fcc Pt(111)/SiO2(110) (I-42d) stack | ML-r2SCAN+rVV10 (remark: this method failed a lab check) | work of separation: 1.64 J/m²
trigonal SrSb2O6(11-20)/antifluorite Mg2Si(111) stack | ML-r2SCAN+rVV10 (remark: this method failed a lab check) | work of separation: 2.12 J/m²
hexagonal Sm(0001)/hexagonal Ru(10-10) stack | ML-r2SCAN+rVV10 (remark: this method failed a lab check) | work of separation: 4.20 J/m²
L12 HfIr3(111)/L12 VRh3(100) stack | ML-r2SCAN+rVV10 (remark: this method failed a lab check) | work of separation: 5.96 J/m²
C2/c Nb2O5(100) on P63mc CdSe(0001)A, fit 2 | ML-r2SCAN+rVV10 (remark: this method failed a lab check) | work of separation: 0.53 J/m²
Pm-3m SrHg(110) on F-43m CdSe(100) | ML-r2SCAN+rVV10 (remark: this method failed a lab check) | work of separation: 1.42 J/m²
cubic SnTe(100)/hexagonal GaN(11-20) stack, lattice match 3 | ML-r2SCAN+rVV10 (remark: this method failed a lab check) | work of separation: 0.93 J/m²
trigonal Ag2F(10-10)/tetragonal AgGaS2(101) stack | ML-r2SCAN+rVV10 (remark: this method failed a lab check) | work of separation: 1.20 J/m²
tetragonal Pt3Ge(112)/cubic Dy2O3(110) stack | ML-r2SCAN+rVV10 (remark: this method failed a lab check) | work of separation: 1.84 J/m²
trigonal CaCd2As2(10-11)/orthorhombic BaZnF4(010) stack | ML-r2SCAN+rVV10 (remark: this method failed a lab check) | work of separation: 0.50 J/m²
cubic ScPt(111)/monoclinic Zn2V2O7(110) stack, lattice match 2 | ML-r2SCAN+rVV10 (remark: this method failed a lab check) | work of separation: 2.40 J/m²
cubic TiC(100)/tetragonal Rb2CaH4(001) stack | ML-r2SCAN+rVV10 (remark: this method failed a lab check) | work of separation: 0.49 J/m²